| Crystal | Space group | Method | Re(ε) at 633 nm |
|---|---|---|---|
| orthorhombic Cu₃Sn₂Al₃ | Immm, No. 71 | ML-r²SCAN | -23.8 |
| monoclinic NbPd₂Al₂ | C2/m, No. 12 | ML-r²SCAN | -0.2 |
| trigonal Pt₃B₂ | P3̄, No. 147 | ML-r²SCAN | 1.8 |
| AgGa4Al5 | C2/m | ML-r²SCAN | -47.0 |
| Mg6Ir2Zn | P-3m1 | ML-r²SCAN | -4.0 |
| orthorhombic La₃SbS₄ | Cmmm, No. 65 | ML-r2SCAN+rVV10 | 4.5 |
| orthorhombic Mo₂AlB₂ | Cmmm, No. 65 | ML-r²SCAN | 12.6 |
| PdIrP | Pnma | ML-r²SCAN | 4.4 |